{"compound": "Sc5P4Sb", "space_group": "I4/m", "method": "ML-r²SCAN", "L* value": 71}
{"compound": "La2InGe2", "space_group": "C2/m", "method": "ML-r²SCAN", "optical dielectric constant (imaginary part, 633 nm)": 20}
{"compound": "LaBiSe3", "space_group": "P21/m", "method": "ML-r2SCAN+rVV10", "splitting of the top two valence bands [eV]": 0.21}
{"compound": "Nb4Cr3CuF24", "space_group": "C2/m", "method": "ML-r2SCAN+rVV10", "CB1–CB2 separation within the CBM spin channel [eV]": 0.0}